Properties predicted by machine learning for known or invented materials (not simulated directly).

## Hf0.6As0.4O2.2/InP
ML-r2SCAN with hybrid band edges results
remark: a learned potential made the glass; this method failed a lab check
electron injection barrier: 2.5 eV

## Hf0.5Y0.5O1.5N0.17/GaN
ML-r2SCAN with hybrid band edges results
remark: a learned potential made the glass; this method failed a lab check
electron injection barrier: 1.5 eV

## Nd0.6Nb0.4O1.9/GaN
ML-r2SCAN with hybrid band edges results
remark: a learned potential made the glass; this method failed a lab check; 4f levels left out
electron injection barrier: 1.3 eV

## Hf0.8P0.2O2.1/GaN
ML-r2SCAN with hybrid band edges results
remark: a learned potential made the glass; this method failed a lab check
electron injection barrier: 2.5 eV

## Sn0.8Sm0.2O1.9/InGaP2
ML-r2SCAN with hybrid band edges results
remark: a learned potential made the glass; this method failed a lab check; 4f levels left out
electron injection barrier: -0.8 eV

## Zr0.6Sc0.4O1.8/GaN
ML-r2SCAN with hybrid band edges results
remark: a learned potential made the glass; this method failed a lab check
electron injection barrier: 1.5 eV

## Si0.9P0.1O2.05/MoS2 monolayer
ML-r2SCAN with hybrid band edges results
remark: a learned potential made the glass; this method failed a lab check
electron injection barrier: 3.2 eV

## amorphous Hf0.8Y0.2O1.63N0.18 on GaN
ML-r2SCAN with hybrid band edges results
remark: a learned potential made the glass; this method failed a lab check
electron injection barrier: 1.6 eV

## Ti0.9Ga0.1O1.95/GaN
ML-r2SCAN with hybrid band edges results
remark: a learned potential made the glass; this method failed a lab check
electron injection barrier: 0.7 eV

## Hf0.9P0.1O2.05/Ge
ML-r2SCAN with hybrid band edges, after melting in r2SCAN results
remark: this method failed a lab check
electron injection barrier: 2.9 eV

## Si0.4Ge0.6O2/In2AsP
ML-r2SCAN with hybrid band edges results
remark: a learned potential made the glass; this method failed a lab check
electron injection barrier: 2.8 eV

## Pr0.9Ho0.1O1.29N0.14/GaN
ML-r2SCAN with hybrid band edges results
remark: a learned potential made the glass; this method failed a lab check; 4f levels left out
electron injection barrier: 1.1 eV